Provenance: each value below was estimated by a machine-learned model emulating the named method, and none was calculated or measured. Some random noise has been added.

Estimated binding energy (drop in energy from two distant neutral defects to one neutral pair) for the nearest-neighbour configuration of the Cl_i defect and the B-on-Ge substitution in Ge (Fd-3m) (ML-estimated HSE06): about 0.9 eV.
The ML-estimated HSE06 prediction for the defect-pair binding energy of a pair of adjacent defects in germanium comprising the W interstitial and one Cl atom in an interstitial position (remark: all defects neutral) is 0.4 eV.
ML-estimated HSE06 puts the binding energy (cost of moving the two defects far apart, all species neutral) for the nearest-neighbour configuration of Fe at a site normally held by Ge and an interstitial Al atom in SiGe at about 2.7 eV.
The defect-pair binding energy (all species neutral, positive for attraction) that ML-estimated HSE06 assigns to interstitial Zr and one As atom in place of a host Si atom on neighbouring sites in silicon is 0.3 eV.
For Mg at a site normally held by Ge and an extra Pd atom between lattice sites on neighbouring sites in SiGe (F-43m), ML-estimated HSE06 gives the neutral-state binding energy as about 1.9 eV.
For the complex binding energy (sum of the two neutral formation energies minus that of the neutral pair) for silicon with Se on a host lattice site sitting right next to Cr on a host lattice site, the ML-estimated HSE06 value is 2.1 eV.
Applied to the B interstitial added to the dopant-decorated vacancy BiV in silicon (remark: all defects neutral), ML-estimated HSE06 gives the binding energy of the added interstitial as about 5.8 eV.
For a complex of Sr at a site normally held by Si and Fe at an interstitial site at nearest-neighbour separation in SiGe, ordered as zinc blende (the real alloy is random), we find the ML-estimated HSE06 pair dissociation energy (energy needed to split the neutral pair into isolated neutral defects) to be 2.1 eV.
The ML-estimated HSE06 pair binding energy (energy of the isolated neutral defects minus that of the neutral pair) for substitutional Cu on the Ge site in the first coordination shell of one Cr atom in an interstitial position in SiGe, ordered as zinc blende (the real alloy is random) is 2.0 eV.
Next is the nearest-neighbour pair of one La atom in place of a host Si atom and one Zr atom in place of a host Ge atom in SiGe (F-43m), where ML-estimated HSE06 puts the complex binding energy (sum of the two neutral formation energies minus that of the neutral pair) at 3.0 eV.
The predicted neutral binding energy (referenced to the two isolated neutral defects, positive if pairing is favoured) for the Al_i defect adjacent to Hf at a site normally held by Si in SiGe, ordered as zinc blende (the real alloy is random), using ML-estimated HSE06, is 2.8 eV.
